## a-Sn15As26Te59
ML-r²SCAN+rVV10 results
remark: a learned potential made the glass
formation energy: 0.04 eV/atom

## Co89B11 metallic glass
ML-r2SCAN results
remark: a learned potential made the glass
formation energy: 0.08 eV/atom

## a-(Ga2O3)0.639(GeO2)0.361
ML-r²SCAN+rVV10 results
remark: a learned potential made the glass
formation energy: -1.93 eV/atom

## a-(SiO2)0.883(Al2O3)0.101(B2O3)0.017
ML-r²SCAN+rVV10 results
remark: a learned potential made the glass
formation energy: -2.97 eV/atom

## a-Hf0.49Mg0.34Zr0.17O0.992N0.446
ML-r²SCAN+rVV10 results
remark: a learned potential made the glass
formation energy: -2.84 eV/atom

## a-Ge51Sb7Te14Se28
ML-r²SCAN+rVV10 results
remark: a learned potential made the glass
formation energy: -0.01 eV/atom

## a-Ga11Si25B5Te59
ML-r²SCAN+rVV10 results
remark: a learned potential made the glass
formation energy: -0.06 eV/atom

## Cu77Mo23 metallic glass
ML-r2SCAN results
remark: a learned potential made the glass
formation energy: 0.25 eV/atom